Estimates for ideal, clean interfaces

Crystal  Functional  Remark  Ideal work of separation [J/m^2]
Be(0001) on Ta-terminated TaN(0001) (ε-TaN structure)  surrogate r²SCAN+rVV10  this method has passed no lab check, and failed one on pairs that react  4.76
Fm3̄m TbAs(100) on a P6₃/mcm Y₅Ge₃(101̄0) substrate  surrogate r²SCAN+rVV10  -  1.84
Fd3̄m LuRh₂(100) on a F4̄3m ZnSe(100) substrate  surrogate r²SCAN+rVV10  this method failed a lab check: work of separation  1.97
Fm-3m Pd(110) on Pna21 CdP2(100)  surrogate r²SCAN+rVV10  this method failed a lab check: work of separation  2.61
Fm-3m Al(100) on Fdd2 Ba3P4(100)  surrogate r²SCAN+rVV10  this method failed a lab check: work of separation  1.18
K(110) on Sr-ended SrMoO3(001) (cubic perovskite structure)  surrogate r²SCAN+rVV10  this method has passed no lab check, and failed one on pairs that react  0.37
Pm3̄m FeNi₃(110) on a P6₃/mmc Cr₂AlC(101̄0) substrate  surrogate r²SCAN+rVV10  -  2.72
I4/mcm TiSb2(112) on Pm-3m LaCd(100)  surrogate r²SCAN+rVV10  -  2.42
I4̄2d CaGeN₂(001) on a Fdd2 Ag₂O₃(010) substrate  surrogate r²SCAN+rVV10  -  3.55
Fm3̄m Li₂Te(111) on a P6₃/m Ba₄Ta₂O₉(0001) substrate  surrogate r²SCAN+rVV10  -  0.9
I4/mmm HfH2(112) on R-3c Ni3C(11-23)  surrogate r²SCAN+rVV10  -  3.5
Pm3̄m NdHg(110) on an Immm CsO(010) substrate  surrogate r²SCAN+rVV10  this method failed a lab check: work of separation  0.97
Pm3̄m VTc(100) on a Pm3̄m SrHg(100) substrate  surrogate r²SCAN+rVV10  -  2.38
P6/mmm YSi₂(101̄0) on a P4/nmm LaCuOS(102) substrate  surrogate r²SCAN+rVV10  this method failed a lab check: work of separation  1.4
La(111) on Ti-ended Ti2AlN(0001) (211 MAX structure)  surrogate r²SCAN+rVV10  this method has passed no lab check, and failed one on pairs that react  2.9
Pm3̄m VRh₃(110) on a P4/nmm LaCuOSe(101) substrate  surrogate r²SCAN+rVV10  this method failed a lab check: work of separation  2.1
Pnma Pt₂Ge₃(100) on an I4₁/amd CaCrO₄(110) substrate  surrogate r²SCAN+rVV10  this method failed a lab check: work of separation  0.91
P4₂/mnm MnF₂(100) on an I4₁/a CaZnF₄(112) substrate  surrogate r²SCAN+rVV10  -  0.85
Pm3̄m Ti₃AlN(100) on an I4/mmm ZrH₂(101) substrate  surrogate r²SCAN+rVV10  -  2.51
Pm3̄n Mo₃Ga(110) on an Im3̄m Mo(100) substrate  surrogate r²SCAN+rVV10  -  5.41
P4/mbm Nb₃B₂(111) on a P6₃/mmc Ru(0001) substrate  surrogate r²SCAN+rVV10  -  5.18
Pnma LaYO3(100) on P-4m2 InGaAs2(100) [zincblende (110)]  surrogate r²SCAN+rVV10  -  1.41
Pm3̄m ThRh₃(100) on a R3̄c AlF₃(101̄4) substrate  surrogate r²SCAN+rVV10  this method failed a lab check: work of separation  0.85
I4/mmm NbGa₃(101) on a Fm3̄m Yb(111) substrate  surrogate r²SCAN+rVV10  -  2.5
Fm3̄m Co₂MnSi(111) on a P6₃/mmc InSe(0001) substrate  surrogate r²SCAN+rVV10  this method failed a lab check: work of separation  1.58
Pnma Sb₂Se₃(100) on an I4/mmm SnF₄(001) substrate  surrogate r²SCAN+rVV10  -  0.19
Pa3̄ PdSb₂(100) on an I4/mmm TaNi₂(112) substrate  surrogate r²SCAN+rVV10  -  3.32
C2/m Pt₃Si(101̄) on a Fm3̄m Li₂Te(110) substrate  surrogate r²SCAN+rVV10  this method failed a lab check: work of separation  1.23
I41/amd Sn(100) on Fm-3m Rb2Se(110)  surrogate r²SCAN+rVV10  this method failed a lab check: work of separation  0.49
Fm3̄m Ir(100) on an I4/mmm CaO₂(001) substrate  surrogate r²SCAN+rVV10  this method failed a lab check: work of separation  3.36
Fm3̄m PrH₂(111) on a F4̄3m SiGe(110) substrate  surrogate r²SCAN+rVV10  this method failed a lab check: work of separation  1.8
P6₃/mmc Co(101̄0) on a P6/mmm VB₂(101̄1) substrate  surrogate r²SCAN+rVV10  -  4.34